Estimated by a model fitted to DFT

P63/mmc Sr(0001) on Fm-3m TaN(100) was studied in surrogate r2SCAN+rVV10, where its separation work equals 1.19 J m-2. Within surrogate r2SCAN+rVV10, Pnma GeSe(100) on I-42d AgInSe2(110) is found to have a separation work of 0.31 J m-2. Within surrogate r2SCAN+rVV10, Al(111) deposited on FeB-structured ZrSi(111) (remark: this method has passed no lab check, and failed one on pairs that react) is found to have an ideal work of separation (W_sep) of 2.21 J m-2. a fcc Cu(100)/cubic Ca(110) junction was studied in surrogate r2SCAN+rVV10, where its separation work equals 1.89 J m-2. Co(0001) deposited on Ti-ended Mn5Si3-structured Ti₅Si₃(101̄1) was studied in surrogate r2SCAN+rVV10 (remark: this method has passed no lab check, and failed one on pairs that react), where its ideal work of separation (W_sep) equals 4.05 J m-2. P63/mcm Zr5Al3C(10-10) on P-6m2 TaN(10-11) was studied in surrogate r2SCAN+rVV10, where its separation work equals 3.52 J m-2. a ζ-Fe2N-type W₂C(101)/hexagonal close-packed Os(0001) junction was studied in surrogate r2SCAN+rVV10, where its separation work equals 5.05 J m-2. TiN(001) deposited on bismite-structured Bi₂O₃(1̄01) was studied in surrogate r2SCAN+rVV10 (remark: this method failed a lab check: a work of adhesion's change between two substrates), where its ideal work of separation (W_sep) equals 1.26 J m-2. a cubic Ta₃Al₂C(100)/B2 LiTl(110) junction was studied in surrogate r2SCAN+rVV10, where its separation work equals 2.19 J m-2. R-3c LaAlO3(10-14) on Fm-3m PbS(100) was studied in surrogate r2SCAN+rVV10, where its separation work equals 0.76 J m-2. Within surrogate r2SCAN+rVV10, F-43m ScAuSn(100) on P42/mnm SnO2(110) is found to have a separation work of 1.87 J m-2. P63/mcm Sc5Si3(10-10) on P6/mmm LaZn5(10-10) was studied in surrogate r2SCAN+rVV10, where its separation work equals 2.6 J m-2. Within surrogate r2SCAN+rVV10, P63mc PbI2(0001) on R-3m TlSbTe2(0001) is found to have a separation work of 0.21 J m-2. P4/mmm FePt(101) on I4/mmm TiAl3(001) was studied in surrogate r2SCAN+rVV10, where its separation work equals 4.12 J m-2. Within surrogate r2SCAN+rVV10, a ζ-Fe2N-type W₂C(010)/monoclinic TaSb₂(001) junction is found to have a separation work of 4.55 J m-2. Within surrogate r2SCAN+rVV10, a face-centered cubic Ag(111)/chalcopyrite CuBS₂(110) junction (remark: this method failed a lab check: work of separation) is found to have a separation work of 0.67 J m-2.